At the ML-r2SCAN shifted to the HSE06 gap level, CaTiO3 in P4mm shows a n(E ⊥ c) at 589 nm of 2.22.

According to ML-r2SCAN shifted to the HSE06 gap, NaTlPtF6 in P312 has a n(E ⊥ c) at 589 nm of 1.66.

At the ML-r2SCAN+rVV10 shifted to the HSE06 gap level, Ca2PF in R-3m shows a n(E ⊥ c) at 589 nm of 2.69.

At the ML-r2SCAN shifted to the HSE06 gap level, Cs2Sc4O7 in P-31m shows a n(E ⊥ c) at 589 nm of 1.96.